Machine-learning estimates, not calculations

surrogate HSE06 gives Sn(i) diffusion in C1 Si1 (P63mc) (4H, net charge +4) a migration barrier of 3.6 eV. ML-HSE06 predicts that a Mo(Ga)-Si(O) pair in β-Ga2O3 (C2/m) (remark: shallow levels aren't counted) has a transition level below conduction band (+1/0) of 1.22 eV.